Approximate values from a learned model for real and hypothetical materials

Calculations on SrHf0.5Ti0.5O3/CaHfO3 on K0.5Ag0.5NbO3(001) with an ML model of a dielectric-dependent hybrid+SOC (remark: this method failed a lab check) yield a valence-band offset (SrHf₀.₅Ti₀.₅O₃ minus CaHfO₃) of 0.22 eV.
With ML-HSE06+SOC, we obtain for zinc selenide/gallium phosphide, pseudomorphic on GaP(001) (remark: this method failed a lab check) a valence-band offset (ZnSe minus GaP) of -0.21 eV.
Calculations on orthorhombic calcium sulfate (100) on top of 6H silicon carbide (0001)B with ML-r²SCAN+rVV10 with HSE06 band edges yield a valence-band offset (CaSO₄ minus SiC) of -3.23 eV.
With an ML model of a learned potential, we obtain for amorphous La₀.₅₈Si₀.₄₂O₁.₂₄₄N₀.₃₁₁ a density ρ of 5.08 g/cm³.
Calculations on the copper(001)–C-terminated Ti₃AlC(111) (antiperovskite type) interface with ML-r²SCAN+rVV10 (remark: this method failed a lab check) yield a work of separation of 3.69 J m-2.
With ML-r2SCAN, we obtain for GaZn₂La [Cmcm] a G of 44.3 GPa.
Calculations on amorphous Al77Te15Y8 oxide with ML-HSE06 (remark: a learned potential made the glass) yield an estimated electronic band gap taking tail states into account of 4.56 eV.
With ML-HSE06, we obtain for Ti₃Li₄O₈ [P2/c] an estimated band gap of 4.73 eV.
Calculations on BiCu₃ [Immm] with ML-r²SCAN, quasi-harmonic to first order yield a r2SCAN-calculated average linear thermal expansivity at room temperature of 22.3 10⁻⁶/K.
Calculations on ReW₂ [C2/m] with ML-r2SCAN yield a compression modulus of 345 GPa.
With ML-r2SCAN, we obtain for Li2Cu6NiSe2S6 [P-4m2] an estimated band gap of 0.00 eV.
With ML-HSE06, we obtain for amorphous Se₈₈S₁₂ (at.%) (remark: a learned potential made the glass) an estimated electronic gap not counting tail states of 2.31 eV.
With ML-r2SCAN, we obtain for Sc₉Li₃As₂NO₉ [Pm-3m] a heat of formation of -2.85 eV atom⁻¹.
Calculations on chalcopyrite BeGeAs₂ (at 300 K) with ML-r2SCAN yield an isotopically pure lattice thermal conductivity of 54 W/(m K).
Calculations on Pb₃V₃BaO₁₂ [Pm-3m] with ML-r2SCAN yield an electron-phonon resistivity at 300 K of 64 uOhm cm.
Calculations on cubic sodium chloride (100) on top of tetragonal Ba₂ZnN₂(101) with ML-r²SCAN+rVV10 with HSE06 band edges yield a valence-band offset (NaCl minus Ba₂ZnN₂) of -3.79 eV.
Calculations on hexagonal molybdenum disulfide (0001) on top of trigonal lanthanum oxyselenide (0001) with ML-r²SCAN+rVV10 with HSE06 band edges yield a valence-band offset (MoS₂ minus La₂O₂Se) of -0.58 eV.
Calculations on a neutral vacancy on the As sublattice (V(As)) in Al₂SbAs [P-4m2] (As-rich) with ML-r²SCAN+rVV10 yield an E_f of 4.28 eV.
Calculations on Cs8Ca3MgBe4As8 [P-1] with ML-r2SCAN yield an electron effective mass of 0.75 m₀.
With ML-r²SCAN+rVV10, we obtain for Se₆AsP₃ [R3] an effective mass of a hole (m*h) of 1.43 m₀.
With ML-r²SCAN+rVV10, we obtain for HfGeF₈ [Cccm] a heat of formation of -3.34 eV atom⁻¹.
With ML-r²SCAN+rVV10 with HSE06 band edges, we obtain for the sodium(110)–barium oxide (001) (rock salt type) interface a φBn of 0.66 eV.
With ML-r2SCAN, we obtain for Cu₁₇Nb₄Si₂S₁₀ [Pmm2] a G of 37.6 GPa.
Calculations on B₂MoO₆ [P4₂/mnm] (at 300 K) with ML-r2SCAN yield an isotopically pure lattice thermal conductivity of 6.3 W/(m K).
Calculations on GaSr₂La [Cmcm] with ML-r2SCAN yield an estimated band gap of 0.00 eV.
Calculations on amorphous Ge₂₅Si₂₃Se₅₂ (at.%) with ML-HSE06 (remark: a learned potential made the glass) yield an estimated electronic gap not counting tail states of 2.12 eV.
Calculations on monolayer GaTe on Ga(010) with ML-r²SCAN+rVV10 with HSE06 band edges (remark: this method failed a lab check) yield a φBn of 0.66 eV.
Calculations on WIn₆O₁₂ [R-3] with ML-G0W0 with spin-orbit coupling yield an estimated band gap of 3.82 eV.
With ML-r2SCAN, we obtain for Cs₃BSe₃ [R-3c] an estimated band gap of 2.56 eV.
Calculations on Ag₂SiS₂Se [Cmc2₁] with ML-r2SCAN yield a static relative permittivity of 9.6.
With ML-r²SCAN+D3, we obtain for amorphous As30Sb12Ge18Te24Se16 (remark: a learned potential made the glass) an estimated electronic gap not counting tail states of 1.15 eV.
With ML-r²SCAN on a learned potential's paths, we obtain for migration of the Rh vacancy in Rh₂Ag [P6₃/mmc] (path: the easiest) a migration energy of 1.39 eV.